Estimates for ideal, clean interfaces

At the estimated r2SCAN+rVV10 level, tetragonal ZrAl3(001) grown on cubic Cu3TaSe4(100) (remark: this method failed a lab check: work of separation) shows a work of separation per unit area of 1.3 J/m².